Surrogate-model predictions for materials that may not exist (not simulated directly).

[ML-r²SCAN] TiAl9Si2 (P4/mmm, #123): visible light transmission (VLT) through a 10 nm film = 8.75 %